Surrogate-model predictions

The Mn_i-As_Si associate in diamond cubic Si was studied in ML-estimated HSE06, where its binding energy Eb for neutral pair from neutral constituents (positive if bound) equals 0.36 eV.
Within estimated HSE06, interstitial vanadium diffusion in zincblende SZn (q = 0) is found to have a migration barrier of 1.07 eV.
H migration by the interstitial mechanism in NiSi (Pnma) (orthorhombic) was studied in estimated r2SCAN, where its migration barrier equals 0.54 eV.
The Mn_Ga-Hf_Ga associate in wurtzite GaN was studied in ML-HSE06, where its binding energy Eb for (Hf_Ga-Mn_Ga)^0 from Hf_Ga^+ + Mn_Ga^- (positive if bound) equals 0.62 eV.
Interstitial Y (Y_i) diffusion in β-Ga2O3 (q = +3) was studied in ML-predicted r2SCAN, where its migration barrier equals 1.11 eV.
Within surrogate HSE06, Au on C's site next to Zr on C's site in C (Fd-3m) is found to have a binding energy Eb for Fermi level at the conduction band minimum (positive if bound) of 1.83 eV.
Within ML-estimated HSE06, the In_W-Be_W associate in tungstenite (S2W) (P63/mmc, hexagonal) (remark: shallow levels aren't counted) is found to have a (2-/3-) level relative to the valence band maximum of 1.15 eV.
The Ti_Hf-C_O associate in zircon-type HfO4Si was studied in ML-estimated HSE06, where its binding energy Eb for neutral pair from neutral constituents (positive if bound) equals 0.89 eV.
The Ni_i-Ti_B associate in cubic AsB was studied in surrogate HSE06 (remark: shallow levels aren't counted), where its (+/0) level relative to the valence band maximum equals 0.96 eV.
Within estimated HSE06, an interstitial vanadium atom paired with Si replacing N in wurtzite AlN is found to have a binding energy Eb for (Si_N-vanadium_i)^+ from Si_N^- + vanadium_i^2+ (positive if bound) of 2.31 eV.
The Be_i-Zn_Ca associate in fluorite CaF2 was studied in ML-estimated HSE06, where its binding energy Eb for (Zn_Ca-Be_i)^2- from Zn_Ca^2- + Be_i^0 (positive if bound) equals 0.87 eV.
The Cu_i-C_Si associate in 4H-CSi (P63mc, hexagonal) was studied in ML-estimated HSE06, where its binding energy Eb for Fermi level at the conduction band minimum (positive if bound) equals 1.47 eV.